{"formula": "crystalline MoW electrode on a-Al2O3, with 7 O/nm² at the interface", "xc": "ML-DFT-r2SCAN", "remark": "a learned potential made the glass; this method failed a lab check", "effective work function [eV]": 4.9}
{"formula": "crystalline Si3WC4 electrode on a-HfO2, with 7 O/nm² at the interface", "xc": "ML-DFT-r2SCAN", "remark": "a learned potential made the glass; this method failed a lab check", "effective work function [eV]": 4.0}
{"formula": "AlSc electrode on a-HfSiO4", "xc": "ML-DFT-r2SCAN", "remark": "a learned potential made the glass; this method failed a lab check", "effective work function [eV]": 3.7}
{"formula": "Co3Hf electrode on a-SiO2", "xc": "ML-DFT-r2SCAN", "remark": "a learned potential made the glass; this method failed a lab check", "effective work function [eV]": 4.0}
{"formula": "TiTl electrode on a-SiO2", "xc": "ML-DFT-r2SCAN", "remark": "a learned potential made the glass; this method failed a lab check", "effective work function [eV]": 4.0}
{"formula": "Ca3Cr electrode on a-HfO2", "xc": "ML-DFT-r2SCAN", "remark": "a learned potential made the glass; this method failed a lab check", "effective work function [eV]": 3.3}
{"formula": "Ca3La on amorphous HfO2", "xc": "ML-DFT-r2SCAN", "remark": "a learned potential made the glass; this method failed a lab check", "effective work function [eV]": 3.2}
{"formula": "crystalline ScNbC2 on amorphous HfO2 with 7 O/nm² between them", "xc": "ML-DFT-r2SCAN", "remark": "a learned potential made the glass; this method failed a lab check", "effective work function [eV]": 3.8}
{"formula": "crystalline MoBaC2 on amorphous Al2O3", "xc": "ML-DFT-r2SCAN", "remark": "a learned potential made the glass; this method failed a lab check", "effective work function [eV]": 3.4}
{"formula": "largely disordered RuY electrode on a-Al2O3", "xc": "ML-DFT-r2SCAN", "remark": "a learned potential made the glass; this method failed a lab check", "effective work function [eV]": 3.3}
{"formula": "Hf3Sc on amorphous HfO2 with 7 O/nm² between them", "xc": "ML-DFT-r2SCAN", "remark": "a learned potential made the glass; this method failed a lab check", "effective work function [eV]": 3.4}
{"formula": "WMo electrode on a-Al2O3", "xc": "ML-DFT-r2SCAN", "remark": "a learned potential made the glass; this method failed a lab check", "effective work function [eV]": 4.0}